Estimates from a network trained on simulations for materials that may not exist:

With ML-r2SCAN, we obtain for amorphous Co61B18Ba21 (remark: a learned potential made the glass; the modulus is about 15% above a fully relaxed glass's) a Young's modulus of 53 GPa.
With ML-r2SCAN, we obtain for the (100) facet of Co3Bi3O11 (space group Pn-3) an adsorption energy of H by r2SCAN of -2.29 eV.
Calculations on amorphous TaMgOx (Ta:Mg = 61:39) with ML-r2SCAN (remark: a learned potential made the glass) yield a predicted gap with tail states of 3.80 eV.
Calculations on Ba7Ga28BIr14Pd10 (space group R-3m) with ML-r2SCAN yield an energy of formation of -0.62 eV/atom.
Calculations on YMg5Al5Ag11 (space group Cm) with ML-r2SCAN yield a plasma frequency of 4.85 eV.
With an ML model of the study of a defect (r²SCAN, against HSE06's band edges), we obtain for the H interstitial in MgY2SiO6 (space group P2_1/c) (remark: further charges may be stable) a defect's formation energy in mid-gap, under the growth that favours it of 2.07 eV.
With ML-r²SCAN with HSE06's shift, we obtain for amorphous Ta48Y25Hf17Si10 oxide (remark: a learned potential made the glass; this method failed a lab check) a predicted Tauc gap of 4.96 eV.
With ML-r2SCAN, we obtain for amorphous SrTaBiOx (Sr:Ta:Bi = 48:32:20) (remark: a learned potential made the glass) a static dielectric constant of 15.9.